Predictions of a model fitted to DFT for known or invented materials (not calculations)

Within ML-r2SCAN meta-GGA, intermetallic Sr2Zn5Sc (space group Cmcm) is found to have a reflectivity (650 nm) of 65.5 %.